# Approximate values from a learned model for real and hypothetical materials (not first-principles results)

ML-r2SCAN+D3 run on amorphous Si37Ge19S44 (remark: a learned potential made the glass) finished: formation energy = -0.29 eV/atom
ML-DFT-r2SCAN run on a-Si₀.₇₈Sc₀.₁₂Al₀.₁O₁.₂₄N₀.₄₃ (remark: a learned potential made the glass) finished: formation energy = -2.45 eV/atom
ML-r2SCAN+D3 run on a-Ge₅₉Sb₁₆Te₁₆Se₉ (remark: a learned potential made the glass) finished: formation energy = 0.01 eV/atom
ML-DFT-r2SCAN run on a-Si₀.₉₅La₀.₀₅O₁.₆₉N₀.₁₉ (remark: a learned potential made the glass) finished: formation energy = -2.72 eV/atom
ML-DFT-r2SCAN run on a-SiO₂-TiO₂-La₂O₃ (molar ratio 71.1:25.8:3.1) (remark: a learned potential made the glass) finished: formation energy = -3.00 eV/atom
ML-DFT-r2SCAN run on amorphous Si70Ti30 oxynitride with 39% N (remark: a learned potential made the glass) finished: formation energy = -2.14 eV/atom
ML-r2SCAN+D3 run on amorphous Sb18Ge70Te12 (remark: a learned potential made the glass) finished: formation energy = 0.01 eV/atom
ML-r2SCAN+D3 run on a-Se₇₁As₂₉ (remark: a learned potential made the glass) finished: formation energy = 0.01 eV/atom
ML-r2SCAN+D3 run on a-Se₃₆Te₃₆Ga₁₉Ge₉ (remark: a learned potential made the glass) finished: formation energy = -0.22 eV/atom
ML-DFT-r2SCAN run on a-La₂O₃-Sc₂O₃-Ga₂O₃ (27 mol% Sc₂O₃ and 13 mol% Ga₂O₃, balance La₂O₃) (remark: a learned potential made the glass) finished: formation energy = -3.31 eV/atom
ML-DFT-r2SCAN run on a-Y₂O₃-La₂O₃-SiO₂-Ta₂O₅ (molar ratio 28.8:20.8:40:10.4) (remark: a learned potential made the glass) finished: formation energy = -3.47 eV/atom
ML-DFT-r2SCAN run on a-Si₀.₇₈Al₀.₁₃Ti₀.₀₉O₁.₇₉N₀.₀₉ (remark: a learned potential made the glass) finished: formation energy = -2.83 eV/atom